Surrogate-model predictions

surrogate r2SCAN+rVV10 run on AgMg(110) on CaMoO4(112) (scheelite structure) (remark: this method failed a lab check: a work of adhesion's change between two substrates) finished: work of interfacial separation per unit area = 0.79 J/m2
surrogate r2SCAN+rVV10 run on tetragonal BAsO₄(100)/tetragonal PdS(110) stack finished: interface separation energy = 0.25 J/m2